Estimates for ideal, clean interfaces

## film of trigonal MgCl₂(0001) on trigonal Ge₂Sb₂Te₅(0001)
surrogate r2SCAN+rVV10 results
work of separation: 0.2 J m⁻²

## film of hexagonal Be(0001) on rhombohedral MgCN₂(011̄2)
surrogate r2SCAN+rVV10 results
remark: this method failed a lab check: work of separation
work of separation: 0.5 J m⁻²

## film of D03 Fe₃Al(100) on hexagonal MoSe₂(0001)
surrogate r2SCAN+rVV10 results
remark: this method failed a lab check: work of separation
work of separation: 1.2 J m⁻²

## film of pyrochlore Gd₂Sn₂O₇(110) on rhombohedral BiAlO₃(112̄0)
surrogate r2SCAN+rVV10 results
work of separation: 1.4 J m⁻²

## film of cubic ScNiSb(110) on PbFCl-type BaHCl(001)
surrogate r2SCAN+rVV10 results
work of separation: 0.5 J m⁻²

## Pnnm Zr2Se(100) on P-3m1 Ni2In3(0001)
surrogate r2SCAN+rVV10 results
work of separation: 1.4 J m⁻²

## film of chalcopyrite CuBS₂(101) on cubic Rb₂TeCl₆(100)
surrogate r2SCAN+rVV10 results
work of separation: 0.3 J m⁻²

## film of cubic Fe₄N(110) on zinc-blende AlSb(110)
surrogate r2SCAN+rVV10 results
remark: this method failed a lab check: work of separation
work of separation: 1.8 J m⁻²

## film of hexagonal Ta₄AlC₃(0001) on cubic InSb(110)
surrogate r2SCAN+rVV10 results
remark: this method failed a lab check: work of separation
work of separation: 2.3 J m⁻²

## film of tetragonal PdHg(110) on WC-type MoP(101̄0)
surrogate r2SCAN+rVV10 results
work of separation: 2 J m⁻²

## film of fcc Pd(110) on L12 NbRh₃(100)
surrogate r2SCAN+rVV10 results
work of separation: 4.5 J m⁻²

## film of cubic BaO(100) on monoclinic HfSe₃(101)
surrogate r2SCAN+rVV10 results
work of separation: 0.4 J m⁻²